Machine-learning estimates, not calculations

* rhombohedral lanthanum aluminium oxide, Ge substituting for La paired with Hf substituting for La: ML-predicted hybrid DFT (HSE06) (remark: shallow levels aren't counted) (3−/2−) level relative to the valence band maximum 5.1 eV
* elemental silicon, Te at a substitutional site paired with Li at an interstitial site: estimated hybrid DFT (HSE06) (remark: shallow levels aren't counted) (2+/3+) level relative to the valence band maximum 0.23 eV
* β-trisilicon tetranitride (#176), Sn substituting for Si paired with a Si vacancy: surrogate hybrid DFT (HSE06) (remark: shallow levels aren't counted) (0/+) level relative to the valence band maximum 0.38 eV
* monoclinic gallium sesquioxide, F substituting for O paired with Nb substituting for Ga: ML-predicted hybrid DFT (HSE06) (remark: shallow levels aren't counted) (2+/3+) level relative to the valence band maximum 2.36 eV
* C (Fd-3m), Sn on C's site next to interstitial K: estimated hybrid DFT (HSE06) (remark: shallow levels aren't counted) (−/+) level relative to the valence band maximum 5.12 eV
* gallium monoarsenide, Ge substituting for Ga paired with P substituting for Ga: ML-hybrid DFT (HSE06) (remark: shallow levels aren't counted) (+/2+) level relative to the valence band maximum 0.52 eV
* BN (F-43m), As on N's site next to Be on B's site: ML-estimated hybrid DFT (HSE06) (remark: shallow levels aren't counted) (0/+) level relative to the valence band maximum 1.24 eV
* rutile SnO2 (P42/mnm), N on O's site next to P on O's site: ML-predicted hybrid DFT (HSE06) (remark: shallow levels aren't counted) (4+/5+) level relative to the valence band maximum 0.44 eV
* aluminium nitride, Re substituting for Al paired with Y substituting for Al: ML-hybrid DFT (HSE06) (remark: shallow levels aren't counted) (2−/−) level relative to the valence band maximum 5.58 eV
* zircon-type ZrSiO4, F at an interstitial site paired with Li at an interstitial site: ML-estimated hybrid DFT (HSE06) (remark: shallow levels aren't counted) (2−/0) level relative to the valence band maximum 6.19 eV
* tetragonal germanium(IV) oxide, Cd substituting for Ge paired with Na substituting for Ge: ML-predicted hybrid DFT (HSE06) (remark: shallow levels aren't counted) (4−/3−) level relative to the valence band maximum 2.38 eV
* c-diindium trioxide, Be substituting for In paired with Zr substituting for In: estimated hybrid DFT (HSE06) (remark: shallow levels aren't counted) (+/2+) level relative to the valence band maximum 0.59 eV
* gallium monophosphide, S substituting for P paired with Co at an interstitial site: ML-predicted hybrid DFT (HSE06) (remark: shallow levels aren't counted) (0/+) level relative to the valence band maximum 1.65 eV
* monoclinic hafnium(IV) oxide, Ta substituting for Hf paired with Mn at an interstitial site: surrogate hybrid DFT (HSE06) (remark: shallow levels aren't counted) (−/0) level relative to the valence band maximum 4.76 eV
* indium gallium zinc oxide (#10), Ba substituting for Zn paired with Sc substituting for Ga, long-range-ordered alloy: surrogate hybrid DFT (HSE06) (remark: shallow levels aren't counted) (0/+) level relative to the valence band maximum 0.5 eV
* hafnium zirconate (#7), Be substituting for Hf paired with N at an interstitial site, long-range-ordered alloy: estimated hybrid DFT (HSE06) (remark: shallow levels aren't counted) (0/+) level relative to the valence band maximum 1.93 eV
* 2H-WSe2 (P63/mmc), Be on W's site next to interstitial Ni: ML-estimated hybrid DFT (HSE06) (remark: shallow levels aren't counted) (2−/−) level relative to the valence band maximum 0.83 eV
* 4H-carborundum (#186), Si on the C site paired with vanadium substituting for C: ML-hybrid DFT (HSE06) (remark: shallow levels aren't counted) (+/2+) level relative to the valence band maximum 0.51 eV
* alpha-aluminum(III) oxide (#167), O vacancy paired with a native Al interstitial: ML-estimated hybrid DFT (HSE06) (remark: shallow levels aren't counted) (−/0) level relative to the valence band maximum 7.27 eV
* germanium, Bi at a substitutional site paired with Mn at an interstitial site: surrogate hybrid DFT (HSE06) (remark: shallow levels aren't counted) (0/+) level relative to the valence band maximum 0.64 eV
* sphalerite (zinc monosulfide), Be substituting for Zn paired with Re substituting for Zn: surrogate hybrid DFT (HSE06) (remark: shallow levels aren't counted) (−/0) level relative to the valence band maximum 3.02 eV
* monoclinic zirconium(IV) oxide, Cl substituting for O paired with K at an interstitial site: ML-estimated hybrid DFT (HSE06) (remark: shallow levels aren't counted) (0/+) level relative to the valence band maximum 4.76 eV
* 2H-WS2 (P63/mmc), interstitial Be next to interstitial Mn: ML-estimated hybrid DFT (HSE06) (remark: shallow levels aren't counted) (0/+) level relative to the valence band maximum 1.37 eV
* cubic yttrium sesquioxide (#206), Se substituting for O paired with Mn at an interstitial site: estimated hybrid DFT (HSE06) (remark: shallow levels aren't counted) (+/2+) level relative to the valence band maximum 2.66 eV
* anatase titanium(IV) oxide (#141), Ca substituting for Ti paired with an O vacancy: ML-hybrid DFT (HSE06) (remark: shallow levels aren't counted) (0/2+) level relative to the valence band maximum 1.06 eV
* hexagonal La2O3 (P-3m1), Ti on La's site next to interstitial Mn: estimated hybrid DFT (HSE06) (remark: shallow levels aren't counted) (+/2+) level relative to the valence band maximum 3.42 eV
* wurtzite beryllium monoxide, Ag substituting for Be paired with a Be vacancy: surrogate hybrid DFT (HSE06) (remark: shallow levels aren't counted) (0/+) level relative to the valence band maximum 0.96 eV
* zinc monoxide, C substituting for O paired with Nb substituting for Zn: surrogate hybrid DFT (HSE06) (remark: shallow levels aren't counted) (0/+) level relative to the valence band maximum 2.21 eV
* indium monophosphide, As substituting for In paired with O substituting for P: ML-estimated hybrid DFT (HSE06) (remark: shallow levels aren't counted) (−/0) level relative to the valence band maximum 1.31 eV
* tetragonal SrTiO3 (I4/mcm), Si on Sr's site next to interstitial Cl: ML-estimated hybrid DFT (HSE06) (remark: shallow levels aren't counted) (+/2+) level relative to the valence band maximum 2.4 eV
* fluorite calcium difluoride, Ca vacancy paired with C at an interstitial site: ML-hybrid DFT (HSE06) (remark: shallow levels aren't counted) (2+/3+) level relative to the valence band maximum 0.97 eV
* 2H-moly disulfide, Cl substituting for S paired with P substituting for Mo: ML-hybrid DFT (HSE06) (remark: shallow levels aren't counted) (−/0) level relative to the valence band maximum 1.36 eV